Machine-learning estimates, not calculations

Q: What does ML-r2SCAN+rVV10 give for Nb(110) on top of polar orthorhombic hafnia-type ZrO2(110) (remark: this method failed a lab check: a work of adhesion's change between two substrates)?
A: The work of separation W_sep is 2.14 J m-2.